Rough figures, taken from calculations and perturbed at random.

Density functional theory with approximate r2SCAN puts the interface segregation energy with respect to a bulk-like site in Si0.75Ge0.25 for the Si0.75Ge0.25/Si(001) heterostructure with an interfacial Ge or Si atom replaced by Pb (1.69×10¹⁴ per cm²) (remark: the alloy is an ordered stand-in) at about -0.04 eV.
Modelling Fe(i) migration in monoclinic ZrO2 (neutral charge state, unpaired electrons: 2) with approximate r2SCAN, one finds that the upper-bound estimate of the three-dimensional migration energy barrier is 2.6 eV.
The short answer is that the approximate r²SCAN+rVV10 work of separation for the ZnSe (110) (F-43m)/YNiBi (110) (F-43m) interface is 1.08 J/m².
Approximate r2SCAN predicts the conduction-band edge of Si above that of Si0.75Ge0.25 for the interface of Si on Si0.75Ge0.25(001) (remark: the alloy is an ordered stand-in) to be about -0.03 eV.
The approximate r2SCAN value of the site energy w.r.t. the main interface site (substitutional, bulk-like Si) for the Si0.5Ge0.5/Si(110) heterostructure with an interfacial Ge or Si atom replaced by Mg (1.19×10¹⁴ per cm²) (remark: another sort of site lies lower; the alloy is an ordered stand-in) is 0.51 eV.
Approximate HSE06 predicts the pairing energy (neutral defects, energy cost of separating the pair) for the complex formed by a C vacancy and N at the C position in 3C-SiC (No. 216) to be about 0.2 eV.
